Formula, Space group, Functional, Result
C15H16O2, P21, ML-DFT (r2SCAN), hole effective mass mh* 9.9 mₑ
Zn3CdSiSn3Se8, P4/nmm, ML-r2SCAN+rVV10, hole effective mass mh* 0.40 mₑ
PdAuTeO6, C2/c, ML-DFT (r2SCAN), hole effective mass mh* 2.37 mₑ
BiTaO4, P21/c, ML-DFT (r2SCAN), hole effective mass mh* 1.45 mₑ
NiSiS3, C2/m, ML-r2SCAN+rVV10, hole effective mass mh* 2.87 mₑ
Te3S5, P-1, ML-r2SCAN+rVV10, hole effective mass mh* 0.81 mₑ
Ni2P3O10, P21/m, ML-DFT (r2SCAN), hole effective mass mh* 5.9 mₑ
Ba12NaAg3Te4Cl4O24, P-1, ML-DFT (r2SCAN), hole effective mass mh* 4.9 mₑ
Zn5BeTe4Br4, P222, "an ML model of a calculation of effective masses (r2SCAN on HSE06's structure, without spin-orbit coupling)", direction-averaged hole mass 0.70 mₑ
Ca2SiF8, C2/m, ML-DFT (r2SCAN), hole effective mass mh* 8.1 mₑ
Mg4CoTa10O30, Imm2, ML-r2SCAN+U, hole effective mass mh* 7.7 mₑ
Li2Y2FeS5, C2/m, ML-DFT (r2SCAN), hole effective mass mh* 8.6 mₑ
Mg2Al2Se5, P-3m1, ML-DFT (r2SCAN), hole effective mass mh* 1.92 mₑ
BeCdSe2, R3m, ML-r2SCAN+rVV10, hole effective mass mh* 0.66 mₑ
Na2OsF7, P-1, ML-DFT (r2SCAN), hole effective mass mh* 26.1 mₑ
Ca2Cu2S3, C2/m, ML-r2SCAN+rVV10, hole effective mass mh* 0.91 mₑ
PtSn11O24, Pmmm, ML-DFT (r2SCAN), hole effective mass mh* 2.67 mₑ
Cu3Ti2O7, Cmc21, ML-hybrid DFT (HSE06), hole effective mass mh* 6.0 mₑ
C16H6AuCuF10N2, P1, ML-r2SCAN+rVV10, hole effective mass mh* 7.8 mₑ
Na2SnO3, Pnma, ML-DFT (r2SCAN), hole effective mass mh* 4.9 mₑ
KGdHfO4, Cmcm, ML-DFT (r2SCAN), hole effective mass mh* 2.82 mₑ
Y4PtO7, R3m, ML-DFT (r2SCAN), hole effective mass mh* 2.55 mₑ
C2P4O4S4F4, P1, ML-r2SCAN+rVV10, hole effective mass mh* 2.85 mₑ
Nb3IBr7, P3m1, ML-r2SCAN+rVV10, hole effective mass mh* 7.7 mₑ